Machine-learning estimates, not calculations

monoclinic HfO2, substitutional arsenic on the oxygen sublattice next to substitutional silicon on the hafnium sublattice
functional: estimated HSE06
binding energy of the pair in charge state +7: 2.82 eV